Surrogate-model predictions

Crystal & Theory & Remark & Interfacial work of separation [J/m^2] \\
\hline
AgMg(110) on Mo-ended MoB2(0001) (rhombohedral MoB2 structure) & ML-r2SCAN+rVV10 & this method has passed no lab check, and failed one on pairs that react & 3.07 \\
Yb(111) [Fm$\bar{3}$m]/Co$_2$MnGa(110) [Fm$\bar{3}$m] stack & ML-r2SCAN+rVV10 & - & 2.69 \\
ZrN(100) [Fm$\bar{3}$m]/InGaN$_2$(010) [Pmc2$_1$] [wurtzite (10-10)] stack & ML-r2SCAN+rVV10 & this method failed a lab check: work of separation & 2.12 \\
film of rhombohedral LiCoO2(0001) on rhombohedral CaPdF6(11-20) & ML-r2SCAN+rVV10 & - & 1.95 \\
Ir(100) [Fm$\bar{3}$m]/W$_2$C(111) [Pbcn] stack & ML-r2SCAN+rVV10 & - & 5.56 \\
Pb(111)/Na$_2$O(110) & ML-r2SCAN+rVV10 & this method failed a lab check: a work of adhesion's change between two substrates & 0.82 \\
Rh(111) [Fm$\bar{3}$m]/Al$_2$O$_3$(01$\bar{1}$2) [R$\bar{3}$c] stack & ML-r2SCAN+rVV10 & this method failed a lab check: work of separation & 1.72 \\
Ca$_3$VN$_3$(010) [Cmcm]/Ba$_3$As$_2$O$_8$(0001) [R$\bar{3}$m] stack & ML-r2SCAN+rVV10 & - & 0.79 \\
I4/mmm SrGa4(103) on Pm-3m FeRh(110) & ML-r2SCAN+rVV10 & - & 2.43 \\
CaHBr(001) [P4/nmm]/TaBO$_4$(110) [I4$_1$/amd] stack & ML-r2SCAN+rVV10 & - & 0.25 \\
CuAl$_2$(101) [I4/mcm]/Pd$_3$Te$_2$(010) [Cmcm] stack & ML-r2SCAN+rVV10 & - & 2.5 \\
TlAlF$_4$(001) [P4/mmm]/ScF$_3$(100) [Pm$\bar{3}$m] stack & ML-r2SCAN+rVV10 & - & 0.23 \\
Ta$_2$C(01$\bar{1}$1) [P$\bar{3}$m1]/Cu$_2$O(110) [Pn$\bar{3}$m] stack & ML-r2SCAN+rVV10 & this method failed a lab check: work of separation & 2.93 \\
Ni(111)/Ta$_2$O$_5$(100) & ML-r2SCAN+rVV10 & this method failed a lab check: a work of adhesion's change between two substrates & 1.22 \\
YB$_4$(110) [P4/mbm]/Sc$_2$C(01$\bar{1}$1) [P$\bar{3}$m1] stack & ML-r2SCAN+rVV10 & - & 3.47 \\
Fd-3m LuRh2(100) on P4/mmm FeNi(100) & ML-r2SCAN+rVV10 & - & 3.99 \\